README: all listed values are machine-learned estimates of what the stated method would give and should not be cited as calculations or measurements. Some random noise has been added.

If estimated HSE06 is used for the Se_O substitutional defect in the first coordination shell of a single O interstitial in InGaZnO4 (P2/m) (remark: all defects neutral), the resulting defect-pair binding energy is about 0.2 eV.
The binding energy (separated minus paired, all defects neutral) for an extra Cl atom on the monolayer and a single Au adatom on neighbouring sites in monolayer MoSe2, according to estimated HSE06, is 2.5 eV.
When Mo(110) deposited over O at 11.1 atoms per nm² on ZrO2(001) (tetragonal zirconia structure) (remark: this method failed a lab check: a work of adhesion's change between two substrates) is treated with estimated r2SCAN+rVV10, the relaxed work of adhesion is 0.7 J/m².
Entry for the TiN(001)/WSi2(001) (molybdenum disilicide structure) stack with an amount of Cl equivalent to 0.50 ML between the layers (remark: this method has passed no lab check, and failed one on pairs that react): estimated r2SCAN+rVV10 film-substrate work of separation (including relaxation, with the impurity remaining on the surface where it is more stable) = about 2.7 J/m2.
The value we adopt for the estimated r2SCAN+rVV10 relaxed work of separation of Au(001) on rhombohedral MoB2-type MoB2(10-14) with 7.1e14 F atoms per square centimetre where the two meet (remark: this method has passed no lab check, and failed one on pairs that react) is 0.8 J/m2.
Evaluating the binding energy (energy released when two neutral defects form a neutral pair) for In on the Si sublattice and one Mg atom in place of a host Si atom on neighbouring sites in silicon with estimated HSE06 gives about 0.92 eV.
The estimated HSE06 binding energy (cost of moving the two defects far apart, all species neutral) for the nearest-neighbour configuration of Se occupying one O site and Ag occupying one Zr site in monoclinic ZrO2 is 2.1 eV.
Modelling Ba on the Si sublattice immediately neighbouring a single S atom replacing Ge in SiGe with estimated HSE06, one finds that the binding energy (drop in energy from two distant neutral defects to one neutral pair) is about 3.19 eV.
Using estimated r2SCAN, we find that the segregation energy (best interface site versus semiconductor bulk, negative values favour pile-up) for an interface between TaGe2 and Si(110) containing an extra Au atom between lattice sites (remark: an idealized interface) is about -3.1 eV.
If estimated r2SCAN is used for the O_i defect at the interface of Si(111) with an overlayer of YGa6 (relaxed from COD 1523759) (remark: an idealized interface), the resulting interface segregation energy is -0.9 eV.
Q: What is the estimated HSE06 trapping energy (energy released when the neutral cluster binds one more neutral interstitial) for a single Au interstitial held at a vacancy decorated with two P on adjacent substitutional sites in Si (Fd-3m)? A: about 5.1 eV.
Method: estimated HSE06; property: pair binding energy; structure: H occupying one N site directly beside the La-on-Al substitution in AlN (P63mc) (remark: all defects neutral); value: 2.22 eV.
In this work, the film-substrate work of separation (including relaxation, with the impurity remaining on the surface where it is more stable) for Cd(0001) on Al-ended 211 MAX-type Ti2AlN(0001) with C at a coverage of 1/4 ML trapped beneath the film (remark: this method has passed no lab check, and failed one on pairs that react) at the estimated r2SCAN+rVV10 level is 1.1 J/m2.
The estimated HSE06 value of the pairwise binding energy for one La atom in place of a host Ca atom and P occupying one F site on neighbouring sites in CaF2 (Fm-3m) (remark: all defects neutral) is about 4.2 eV.
Turning to a pair of adjacent defects in SiGe, ordered as zinc blende (the real alloy is random) comprising the V_Si defect and Ba substituting for Si, the estimated HSE06 pair stabilization energy (energy saved by combining two neutral defects into a neutral complex) amounts to about 2.6 eV.
In the case of the Sb(0001)/ruthenium diboride-type RuB2(110) junction incorporating C impurities at 5.3e14 cm⁻² (remark: this method has passed no lab check, and failed one on pairs that react), the work of separation (relaxed separated slabs minus the joined interface, per unit area, with the impurity on its preferred side) from estimated r2SCAN+rVV10 is 1.0 J/m2.
The interface segregation energy (lowest-energy interface site minus semiconductor bulk site) that estimated r2SCAN assigns to the PdSn4/Si(110) heterointerface hosting Be occupying one Si site (remark: an idealized interface) is about -1.39 eV.
